At the ML-r²SCAN+rVV10 level, a R3̄m PtCoO₂(0001)/P6₃/mmc lanthanum fluoride selenide (0001) stack (remark: this method failed a lab check) shows a work of separation of 2.23 J/m². At the ML-r²SCAN+rVV10 level, a P6₃/mmc copper(II) sulfide (0001)/P6₃/mmc osmium(101̄1) stack, fit 4 (remark: this method failed a lab check) shows a work of separation of 3.19 J/m². At the ML-r²SCAN+rVV10 level, Fm-3m ZrN(100) on Fm-3m Rb2SnCl6(100) (remark: this method failed a lab check) shows a work of separation of 0.53 J/m². At the ML-r²SCAN+rVV10 level, a P4/mmm thallium tetrafluoroaluminate (001)/P6₃/mmc tungsten disulfide (0001) stack (remark: this method failed a lab check) shows a work of separation of 0.20 J/m². According to ML-r²SCAN+rVV10, a P6₃/mmc praseodymium(0001)/Pm3̄m cesium chloride (110) stack (remark: this method failed a lab check) has a work of separation of 0.45 J/m². At the ML-r²SCAN+rVV10 level, a P6/mmm scandium diboride (101̄1)/P2₁/m molybdenum ditelluride (001) stack (remark: this method failed a lab check) shows a work of separation of 0.91 J/m². At the ML-r²SCAN+rVV10 level, a Pm3̄m strontium zirconate (100)/Pnma yttrium scandate (001) stack (remark: this method failed a lab check) shows a work of separation of 2.31 J/m². At the ML-r²SCAN+rVV10 level, a C2/m titanium monoxide (201̄)/I4/mcm copper dialuminide (110) stack (remark: this method failed a lab check) shows a work of separation of 2.13 J/m². At the ML-r²SCAN+rVV10 level, a R3̄m boron subarsenide (0001)/Im3̄m tungsten(110) stack (remark: this method failed a lab check) shows a work of separation of 4.88 J/m². At the ML-r²SCAN+rVV10 level, P63/mmc InGaO3(0001) on P4/ncc Sr3SiO5(101) (remark: this method failed a lab check) shows a work of separation of 1.83 J/m². According to ML-r²SCAN+rVV10, a Pa3̄ palladium diarsenide (100)/Pnma strontium zirconate (010) stack, fit 2 (remark: this method failed a lab check) has a work of separation of 0.89 J/m². At the ML-r²SCAN+rVV10 level, an I4/mmm diplatinum silicide (112)/I4̄2d copper gallium sulfide (101) stack (remark: this method failed a lab check) shows a work of separation of 1.28 J/m². According to ML-r²SCAN+rVV10, a P4̄m2 InGaSb₂(100) [zincblende (110)]/Fm3̄m germanium telluride (100) stack (remark: this method failed a lab check) has a work of separation of 0.52 J/m². According to ML-r²SCAN+rVV10, an I4̄2m Cu₂HgGeS₄(001)/P4₂/mnm tin dioxide (110) stack (remark: this method failed a lab check) has a work of separation of 0.61 J/m². According to ML-r²SCAN+rVV10, a Pnma sodium magnesium fluoride (010)/Fm3̄m magnesium sulfide (100) stack (remark: this method failed a lab check) has a work of separation of 1.09 J/m². At the ML-r²SCAN+rVV10 level, a R3̄m PdCoO₂(011̄5)/P6₃/mmc tungsten diselenide (0001) stack (remark: this method failed a lab check) shows a work of separation of 0.89 J/m². At the ML-r²SCAN+rVV10 level, Pn-3m Cu2O(110) on P63/mmc Ti3Al(0001) (remark: this method failed a lab check) shows a work of separation of 4.41 J/m². According to ML-r²SCAN+rVV10, a P6₃/mmc tantalum disulfide (0001)/Fm3̄m sodium oxide (111) stack (remark: this method failed a lab check) has a work of separation of 0.65 J/m². According to ML-r²SCAN+rVV10, a R3̄m RbSmSe₂(101̄1)/R3̄m Bi₂GeTe₄(0001) stack (remark: this method failed a lab check) has a work of separation of 0.22 J/m². At the ML-r²SCAN+rVV10 level, a P4₂/mnm germanium dioxide (100)/P2₁/c tantalum oxynitride (100) stack (remark: this method failed a lab check) shows a work of separation of 2.12 J/m². According to ML-r²SCAN+rVV10, an Amm2 potassium niobate (010)/R3̄m Ge₄As₂Te₇(0001) stack (remark: this method failed a lab check) has a work of separation of 0.25 J/m². At the ML-r²SCAN+rVV10 level, a P6/mmm tantalum diboride (101̄1)/Pca2₁ hafnium oxide (100) stack (remark: this method failed a lab check) shows a work of separation of 1.54 J/m². At the ML-r²SCAN+rVV10 level, a P4̄2₁m AgYTe₂(100)/F4̄3m copper(I) iodide (110) stack (remark: this method failed a lab check) shows a work of separation of 0.35 J/m². At the ML-r²SCAN+rVV10 level, a P3̄m1 CaCd₂Sb₂(0001)/P4/nmm barium hydride chloride (001) stack (remark: this method failed a lab check) shows a work of separation of 0.39 J/m². At the ML-r²SCAN+rVV10 level, a P6₃/mmc copper(II) sulfide (0001)/Fm3̄m lead telluride (100) stack (remark: this method failed a lab check) shows a work of separation of 0.74 J/m². According to ML-r²SCAN+rVV10, Im-3m Fe(110) on I41/a SrAu2O4(100) (remark: this method failed a lab check) has a work of separation of 4.18 J/m². At the ML-r²SCAN+rVV10 level, a P3̄m1 platinum disulfide (0001)/P4/mmm CoPt(100) stack (remark: this method failed a lab check) shows a work of separation of 1.86 J/m². At the ML-r²SCAN+rVV10 level, a Pn3̄m cuprous oxide (110)/R3̄m cesium oxide (101̄4) stack, fit 2 (remark: this method failed a lab check) shows a work of separation of 1.48 J/m². At the ML-r²SCAN+rVV10 level, a P6₃/mmc magnesium(0001)/Pa3̄ copper disulfide (110) stack (remark: this method failed a lab check) shows a work of separation of 2.72 J/m². At the ML-r²SCAN+rVV10 level, an Imm2 copper germanium telluride (121)/Ia3̄ dysprosium oxide (110) stack (remark: this method failed a lab check) shows a work of separation of 0.76 J/m². According to ML-r²SCAN+rVV10, a P2₁/c lanthanum tantalate (100)/R3m molybdenum disulfide (0001) stack (remark: this method failed a lab check) has a work of separation of 0.40 J/m². According to ML-r²SCAN+rVV10, an Amm2 barium titanate (100)/Fm3̄m zirconia(111) stack (remark: this method failed a lab check) has a work of separation of 1.39 J/m².